# Predictions of a model fitted to DFT for materials that may not exist (not simulated directly)

Task: estimate the ML-r2SCAN result for NiPtSb [F-43m].
Answer: phonon contribution to the Helmholtz free energy (T = 298 K) -44 meV per atom

Task: estimate the ML-r2SCAN result for ScZr<sub>2</sub>Ir<sub>9</sub> [P4/mmm].
Answer: interband part of Im ε(ω) at a photon energy of 0.5 eV 60